# Values estimated by a neural network for real and hypothetical materials (not simulated directly)

| Crystal | Symmetry | Theory | Remark | Result |
|---|---|---|---|---|
| BiTe₂ | P3̄m1 | ML-vdW-DF-cx | - | estimated VBM–CBM gap 0.00 eV |
| I-42d CuBSe2(103) on F-43m InP(110) | - | ML-r2SCAN+rVV10 | this method failed a lab check | ideal work of separation (W_sep) 0.92 J m-2 |
| Bi₂₅VO₄₀ | C2 | ML-DFT-HSE06 | - | ε∞ 5.24 |
| LaFeGe₂O₇ | P6₃/m | ML-r2SCAN+U | without LO-TO splitting | maximum zone-center phonon frequency (no LO-TO splitting) 879 cm^-1 |